Estimates for ideal, clean interfaces

When a TiC(100)/MoP(10-11) junction is calculated with ML-r²SCAN+rVV10, the ideal work of separation (W_sep) is 3.08 J m⁻².
We ran ML-r²SCAN+rVV10 on P-421c Pd4Se(001) on Fd-3m YRh2(100) and found that its ideal work of separation (W_sep) is 4.47 J m⁻².
We ran ML-r²SCAN+rVV10 on a Xe(110)/NaAlF4(010) junction and found that its ideal work of separation (W_sep) is 0.11 J m⁻².
We ran ML-r²SCAN+rVV10 on an YMg(100)/CdCN2(01-12) junction (remark: this method failed a lab check: work of separation) and found that its ideal work of separation (W_sep) is 2.35 J m⁻².
When the Ti-ended Ti2AlC(0001)/La(001) interface is calculated with ML-r²SCAN+rVV10 (remark: this method has passed no lab check, and failed one on pairs that react), the separation work is 2.52 J m⁻².
We ran ML-r²SCAN+rVV10 on a tetragonal YSi2(001)/CdF2(110) junction (remark: this method failed a lab check: work of separation) and found that its ideal work of separation (W_sep) is 0.99 J m⁻².
We ran ML-r²SCAN+rVV10 on Pm-3m MgPd(110) on Amm2 BaTiO3(100) (remark: this method failed a lab check: work of separation) and found that its ideal work of separation (W_sep) is 1.34 J m⁻².
We ran ML-r²SCAN+rVV10 on a MnPd(001)/MgB2(10-11) junction and found that its ideal work of separation (W_sep) is 3.23 J m⁻².
When a Mo5Si3(110)/cubic CdS(110) junction is calculated with ML-r²SCAN+rVV10 (remark: this method failed a lab check: work of separation), the ideal work of separation (W_sep) is 2.04 J m⁻².
When a Ta4AlC3(0001)/As2Te3(100) junction is calculated with ML-r²SCAN+rVV10 (remark: this method failed a lab check: work of separation), the ideal work of separation (W_sep) is 2.82 J m⁻².
We ran ML-r²SCAN+rVV10 on a body-centered cubic W(100)/Co2AlSi2(11-20) junction and found that its ideal work of separation (W_sep) is 4.45 J m⁻².
When a NbSb2(20-1)/GeSb2Te4(0001) junction is calculated with ML-r²SCAN+rVV10 (remark: this method failed a lab check: work of separation), the ideal work of separation (W_sep) is 0.38 J m⁻².
When a BaCl2(001)/MgTe(10-10) junction is calculated with ML-r²SCAN+rVV10, the ideal work of separation (W_sep) is 0.81 J m⁻².
We ran ML-r²SCAN+rVV10 on P63/mmc Sr(0001) on P42/mnm TaO2(100) and found that its ideal work of separation (W_sep) is 1.45 J m⁻².
When the Ti5Si3(10−10)/Ga(010) interface is calculated with ML-r²SCAN+rVV10 (remark: this method has passed no lab check, and failed one on pairs that react), the separation work is 2.53 J m⁻².
When the Li3PO4(010)/Fe(110) interface is calculated with ML-r²SCAN+rVV10 (remark: this method failed a lab check: a work of adhesion's change between two substrates), the separation work is 0.81 J m⁻².
We ran ML-r²SCAN+rVV10 on a NaI(100)/hexagonal BN(0001) junction and found that its ideal work of separation (W_sep) is 0.24 J m⁻².
We ran ML-r²SCAN+rVV10 on a tetragonal MoO2(101)/CuAl2(110) junction and found that its ideal work of separation (W_sep) is 2.52 J m⁻².
When I4/mmm TiAl3(001) on P63/mmc Zn(0001) is calculated with ML-r²SCAN+rVV10, the ideal work of separation (W_sep) is 2.52 J m⁻².
When a LaCd(110)/HfH2(112) junction is calculated with ML-r²SCAN+rVV10, the ideal work of separation (W_sep) is 1.96 J m⁻².
We ran ML-r²SCAN+rVV10 on Pnma GdAlO3(110) on C2/c ZnSiO3(100) and found that its ideal work of separation (W_sep) is 2.1 J m⁻².
When Pm-3m YPt3(111) on I4/mmm SnF4(001) is calculated with ML-r²SCAN+rVV10 (remark: this method failed a lab check: work of separation), the ideal work of separation (W_sep) is 0.93 J m⁻².
When P63/mmc Ru(10-10) on P6/mmm CoSn(10-10) is calculated with ML-r²SCAN+rVV10, the ideal work of separation (W_sep) is 4.77 J m⁻².
We ran ML-r²SCAN+rVV10 on a TiSi2(001) [Fddd]/HfS2(0001) junction (remark: this method failed a lab check: work of separation) and found that its ideal work of separation (W_sep) is 0.7 J m⁻².